Machine-learning estimates, not calculations

With ML-estimated r²SCAN+rVV10, we obtain for Pnma CaSnO3(001) on R-3m Ba3V2O8(01-12) a W_sep of 1.2 J/m2.
With ML-estimated r²SCAN+rVV10, we obtain for cubic KZnF₃(110) on a cubic SrTiO₃(100) substrate a W_sep of 1 J/m2.
With ML-estimated r²SCAN+rVV10, we obtain for P63/mmc Ti3Al(10-10) on R-3 ZnSnF6(11-20) (remark: this method failed a lab check: work of separation) a W_sep of 3.9 J/m2.
Calculations on Li₂CO₃(001) (zabuyelite type) covered by CoAl(110) with ML-estimated r²SCAN+rVV10 (remark: this method failed a lab check: a work of adhesion's change between two substrates) yield a W_sep of 0.4 J/m2.
Calculations on fcc Rh(111) on an orthorhombic GdAlO₃(110) substrate with ML-estimated r²SCAN+rVV10 (remark: this method failed a lab check: work of separation) yield a W_sep of 1.5 J/m2.
With ML-estimated r²SCAN+rVV10, we obtain for tetragonal InGaAs₂(112) [zincblende (110)] on a tetragonal PbTiO₃(100) substrate a W_sep of 0.7 J/m2.
Calculations on Fm-3m LaMg3(111) on Pm-3m PrCd(100) with ML-estimated r²SCAN+rVV10 yield a W_sep of 1.7 J/m2.
Calculations on P63/mmc Nb2AlC(0001) on Fm-3m YB12(111) with ML-estimated r²SCAN+rVV10 yield a W_sep of 8.3 J/m2.